ML-r²SCAN+rVV10 gives a film of GeSb2Te4(0001) on Ni3Se2(10-11) (remark: this method failed a lab check) an interface separation energy of 0.47 J/m2.
ML-r²SCAN+rVV10 predicts that a film of Gd2O3(110) on YMg(100) (remark: this method failed a lab check) has an interface separation energy of 1.99 J/m2.
ML-r²SCAN+rVV10 gives a film of Cu3Sn(001) on SrMnO3(100) (remark: this method failed a lab check) an interface separation energy of 1.99 J/m2.
ML-r²SCAN+rVV10 gives P-3m1 La2O2S(01-11) on P4/n SrBr2(001) (remark: this method failed a lab check) an interface separation energy of 0.57 J/m2.
ML-r²SCAN+rVV10 predicts that a film of Ag3Sn(100) on YbHg(110) (remark: this method failed a lab check) has an interface separation energy of 1.80 J/m2.
ML-r²SCAN+rVV10 predicts that a film of Sc5Si3(10-10) on tetragonal GeO2(100) (remark: this method failed a lab check) has an interface separation energy of 4.21 J/m2.
ML-r²SCAN+rVV10 gives a film of AlSb(100) on BaO(100) (remark: this method failed a lab check) an interface separation energy of 1.28 J/m2.
ML-r²SCAN+rVV10 gives a film of CdZnTe2(100) [zincblende (110)] on SrSb2O6(11-20) (remark: this method failed a lab check) an interface separation energy of 0.80 J/m2.
ML-r²SCAN+rVV10 gives P21212 Pd7Se4(100) on Fm-3m Cu(100), fit 2 (remark: this method failed a lab check) an interface separation energy of 2.56 J/m2.
ML-r²SCAN+rVV10 predicts that I4/mmm Th2N2Te(101) on I41/a SrWO4(112) (remark: this method failed a lab check) has an interface separation energy of 0.93 J/m2.
ML-r²SCAN+rVV10 predicts that P21/c MoO2(010) on Aea2 Si2CN4(100) (remark: this method failed a lab check) has an interface separation energy of 1.58 J/m2.
ML-r²SCAN+rVV10 gives a film of Te2SO7(110) on CuAlTe2(110) (remark: this method failed a lab check) an interface separation energy of 0.58 J/m2.